At the ML-r2SCAN+rVV10 level, amorphous Ga19Se39Te42 (remark: a learned potential made the glass) shows an energy of formation from the elements of -0.20 eV/atom.